Approximate values from a learned model (not calculations).

Q: What does ML-r²SCAN shifted to the HSE06 gap give for SrMg$_2$AsPO$_9$ (space group C2/c)?
A: The onset of direct absorption at 10 per μm is 7.28 eV.

Task: estimate the ML-r²SCAN+rVV10 result for barium selenite (BaSeO$_3$) (space group Pna2$_1$).
Answer: hole density of states mass 4.0 m_e

Task: estimate the ML-r2SCAN result for Ru2CeGe2 (space group No. 139).
Answer: resistivity times mean free path 18.4 ×10⁻¹⁶ Ω m²

Q: What does ML-r²SCAN+SOC give for C$_{11}$H$_{11}$NO$_2$ (space group P2$_1$)?
A: The valence spin splitting coefficient α is 0.0124 eV Å.

Task: estimate the ML-r²SCAN+rVV10 result for Si$_4$Nb$_2$Te$_7$ (0001) (R-3m) covered by orthorhombic PtO$_2$ (110).
Answer: interface dipole 2.77 eV

Task: estimate the ML-r²SCAN+rVV10 result for MgZnTe$_2$ (space group I-42d).
Answer: elastic constant (C11) 59 GPa

Q: What does ML-r2SCAN give for Be$_{12}$Zn$_4$Te$_9$Se$_3$S$_4$ (space group P1)?
A: The r2SCAN gap without the coupling is 2.47 eV.

Task: estimate the ML-HSE06 result for lead(IV) sulfide (PbS$_2$) (space group I4/mcm).
Answer: reflectance below the gap 0.278

Q: What does ML-r2SCAN give for ScTiPt (space group P-62m)?
A: The density is 8.75 g/cm³.

Q: What does ML-r²SCAN+SOC give for C12H8AuFN2O4 (space group P-1)?
A: The valence spin splitting is 0.00 meV.

Q: What does ML-r2SCAN give for TlBrO$_4$ (space group I4$_1$/a)?
A: The electron polaron mass is 2.10 m_e.

Q: What does ML-r2SCAN give for Ca$_3$Zr$_7$Ir$_4$ (space group C2/m)?
A: The estimated band gap with spin-orbit coupling is 0.00 eV.

Q: What does ML-r²SCAN+rVV10 give for MgHgCa2Se4 (space group I-42m)?
A: The highest phonon frequency is 311 cm-1.

Q: What does ML-r2SCAN give for the (11-20) facet of gadolinium indate (GdInO$_3$) (space group P6$_3$cm) (from the bulk band edges)?
A: The electron affinity is 3.30 eV.

Q: What does ML-r²SCAN+U give for Ti$_2$ZnMnO$_6$ (space group P-42$_1$m)?
A: The distance to the next valence band of its spin is 0.006 eV.

Task: estimate the ML-r²SCAN+rVV10 with HSE06 band edges result for Cl replacing S (Cl$_{S}$) in Si$_2$SeS$_3$ (space group P4$_2$/nmc) (remark: further charges may be stable).
Answer: transition level below conduction band (+1/0) 1.43 eV

Task: estimate the ML-r²SCAN+SOC result for Y$_2$MoN$_4$ (space group P2$_1$/m).
Answer: conduction spin splitting 0.0 meV

Task: estimate the ML-HSE06+SOC result for the Al$_x$Ga$_{1-x}$As (x = 0.4375)/In$_{0.1875}$Al$_{0.1875}$Ga$_{0.625}$As heterojunction, strained to GaAs (110).
Answer: estimated second layer's gap 1.36 eV

Task: estimate the ML-r²SCAN shifted to the HSE06 gap result for BaNdCuTe$_3$ (space group Cmcm).
Answer: refractive index at 589 nm 3.30

Task: estimate the ML-r2SCAN result for La$_9$Sc$_2$In$_5$Ag$_2$Sn (space group P1).
Answer: reflectance (650 nm) 57.1 %

Task: estimate the ML-r2SCAN result for Cu$_3$SiPt$_2$Au$_2$ (space group I4/mmm).
Answer: daylight through a 10 nm film 29.8 %

Task: estimate the ML-r²SCAN+rVV10 shifted to the HSE06 gap result for Y2AgGaTe5 (space group Cmc21).
Answer: birefringence at 589 nm 0.31

Task: estimate the ML-r²SCAN+rVV10 result for the (110) surface of Na2Si3PbO8 (space group Cmc21) (from the bulk band edges).
Answer: electron affinity 1.62 eV

Task: estimate the ML-r²SCAN+rVV10 result for V$_4$Co$_5$Sb$_5$ (space group I-4) (absolute temperature 300 K).
Answer: four phonon percent of heat carrying phonons scattering 2.15

Task: estimate the ML-r²SCAN shifted to the HSE06 gap result for K$_5$TcO$_4$F$_2$ (space group P2$_1$).
Answer: refractive index at long wavelengths 1.66

Task: estimate the ML-r2SCAN result for YV$_3$Zn$_2$Sn$_2$Ge$_2$ (space group P2$_1$/c).
Answer: colour CIELAB (L*) 76.4

Task: estimate the ML-r2SCAN result for Fe$_3$H (space group P4/nmm).
Answer: rms Fermi velocity 4.64 ×10⁵ m/s

Task: estimate the ML-r2SCAN result for SrZnPt$_2$Ga$_4$ (space group Amm2).
Answer: Young's modulus 80 GPa

Task: estimate the ML-r²SCAN+rVV10 result for KTh$_2$Pt$_6$ (space group Immm).
Answer: absorption of a small sphere in water (700 to 1350 nm) 5.26 μm²/μm³

Q: What does ML-r2SCAN give for AgTi2S4 (space group Fd-3m)?
A: The Young's modulus is 64 GPa.

Q: What does ML-r2SCAN give for Hf2Pd3Al3 (space group Pmmm)?
A: The mean interband ε2 from 800 to 2500 nm is 34.1.

Task: estimate the ML-r²SCAN+U result for MgCrBO4 (space group R3).
Answer: zero point energy 98 meV/atom